In0.1875Al0.8125As/In0.625Ga0.375P on InP(110)
functional: ML-HSE06 + spin-orbit coupling
remark: this method failed a lab check
hole barrier from the first layer into the second: 0.00 eV

Hg0.5625Cd0.4375S0.375Te0.625/Cd0.3125Mg0.6875Se on CdS0.4375Te0.5625(001)
functional: ML-HSE06 + spin-orbit coupling
remark: this method failed a lab check
hole barrier from the first layer into the second: 1.08 eV